Surrogate-model predictions

crystal & space group & case & theory & remark & result \\
\hline
monoclinic HfO2 & - & complex of Al on the Hf site and a Cu atom at an interstitial site & estimated HSE06 & - & complex binding energy with E_F at mid-gap 1.09 eV \\
4H-SiC & P63mc & carbon at a silicon site next to germanium substituting for carbon & ML-estimated HSE06 & - & charge-conserving binding energy for C_Si(0) + Ge_C(+1) → C_Si–Ge_C(+1) 1.81 eV \\
α-Al2O3 & - & S-on-O substitution and Mg occupying one Al site side by side & estimated HSE06 & shallow levels aren't counted & ε(+1/0) above the valence band maximum 2.05 eV \\